Estimates, from a fitted model

For each compound: ML-estimated unit-cell parameter c [Angstrom]; ML-estimated melting temperature [K]; ML-estimated Young's modulus [GPa]
tetragonal EuAl4P2Rh (No. 123) is 9.86 1575 130
O8P3Sb (I-42m) is 9.64 770 46
rhombohedral Mo3.76Er0.24Ru2Se8 (No. 148) is 13.24 1422 80
tetragonal Pd2CeB2C (No. 139) is 9.99 1875 180
tetragonal Mg0.5Ni0.5HF (No. 136) is 6.04 926 110
ErMnPSe (P4/nmm) is 9.06 1680 77
Lu3Co22 (I41/amd) is 7.36 1628 170
rhombohedral BiInCa2O6 (No. 146) is 15.34 1938 160
tetragonal Cs8Mg8O23 (No. 139) is 11.74 1113 59
tetragonal TiNa3F7 (No. 127) is 7.67 839 53
rhombohedral Bi1.24Sb0.76Te1.9Se1.1 (No. 166) is 32.82 897 50
LiSn4Rh0.95Ru0.05 (I4/mcm) is 11.05 1008 110
SCuBi (P63/mmc) is 13.33 853 36
Be2Ho2GeO7 melilite is 4.967 1977 220
tetragonal Sc2Sr3H2O5 (No. 139) is 20.34 1807 150
hexagonal Sc0.86Nb0.14Al2 (No. 194) is 10.03 1633 170
AlCrRu (P4/nmm) is 7.23 1845 270
hexagonal PbInY (No. 194) is 8.81 1269 72
tetragonal CsAsBrF3 (No. 121) is 9.17 475 14
rhombohedral YSi3H6 (No. 155) is 12.93 739 61
trigonal ReK3O5 (No. 144) is 10.06 1050 41
hexagonal Ni0.98S0.02Sb (No. 194) is 5.95 1393 140
NaNdSe2 (R-3m) is 21.17 1651 59
hexagonal WAlDy3Se9 (No. 173) is 6.72 1437 63
DySnPt2 (P63/mmc) is 9.98 1918 140
trigonal Hg2BaAs2 (No. 164) is 8.58 1036 62
trigonal Dy2TeS2 (No. 164) is 11.16 1944 73
Ge3Bi2Se9 (P63/m) is 14.79 947 34
tetragonal V0.16Si0.84O2 (No. 136) is 5.86 1684 410
rhombohedral Mg2V2SrO8 (No. 148) is 13.19 1561 130
hexagonal Eu3Si12Ir4 (No. 194) is 8.43 1656 170
CsBrCu5P2Se10 (P-3) is 9.98 920 40